# Machine-learning estimates for possibly hypothetical materials (not first-principles results)

ML-r2SCAN shifted to the HSE06 gap gives Na2BaSr2Sn2 (R-3m) a birefringence Δn at long wavelengths of 0.083.

ML-r2SCAN+rVV10 shifted to the HSE06 gap gives Cs2PaBr5Cl (I4mm, no. 107) a birefringence Δn at long wavelengths of 0.0113.

ML-r2SCAN+rVV10 shifted to the HSE06 gap predicts that C24H12F8I2P6O2 (P-1, no. 2) has a birefringence Δn at long wavelengths of 0.30.

ML-r2SCAN shifted to the HSE06 gap gives Cs4K2CuZr2O8 (P42/mnm, no. 136) a birefringence Δn at long wavelengths of 0.032.